{"formula": "In2Ni6Gd3", "sg": "No. 229", "xc": "ML-r²SCAN", "elastic shear modulus [GPa]": 45.8}
{"formula": "ReLaKH6", "sg": "No. 216", "xc": "ML-r²SCAN", "elastic shear modulus [GPa]": 25.5}
{"formula": "Sr5AuZn4", "sg": "P4/mmm", "xc": "ML-r²SCAN", "elastic shear modulus [GPa]": 18.8}
{"formula": "GaCuBa2S4", "sg": "No. 140", "xc": "ML-r²SCAN", "elastic shear modulus [GPa]": 27.3}
{"formula": "RhZnGeS4", "sg": "No. 74", "xc": "ML-r²SCAN", "elastic shear modulus [GPa]": 38.0}
{"formula": "Sn2TeO6", "sg": "No. 12", "xc": "ML-r²SCAN+rVV10", "elastic shear modulus [GPa]": 70}
{"formula": "Ti4Y3CaO12", "sg": "No. 6", "xc": "ML-r²SCAN", "elastic shear modulus [GPa]": 86}
{"formula": "Tb24W32C39", "sg": "R-3m", "xc": "ML-r²SCAN", "elastic shear modulus [GPa]": 124}
{"formula": "PbMg4S2", "sg": "No. 63", "xc": "ML-r²SCAN", "elastic shear modulus [GPa]": 22.1}
{"formula": "Rh2Ni3Co3", "sg": "No. 217", "xc": "ML-r²SCAN", "elastic shear modulus [GPa]": 83}
{"formula": "V2BC3", "sg": "No. 12", "xc": "ML-r²SCAN", "elastic shear modulus [GPa]": 224}
{"formula": "SnSr3N", "sg": "No. 65", "xc": "ML-r²SCAN+rVV10", "elastic shear modulus [GPa]": 31.2}
{"formula": "Sc4Al4O11", "sg": "P1", "xc": "ML-r²SCAN+rVV10", "elastic shear modulus [GPa]": 123}
{"formula": "Ti7Ra4Si7O36", "sg": "No. 194", "xc": "ML-r²SCAN", "elastic shear modulus [GPa]": 54}
{"formula": "Co6FeGa4Hf2", "sg": "No. 166", "xc": "ML-r²SCAN", "elastic shear modulus [GPa]": 85}
{"formula": "Cd2AgYF8", "sg": "No. 139", "xc": "ML-r²SCAN", "elastic shear modulus [GPa]": 28.8}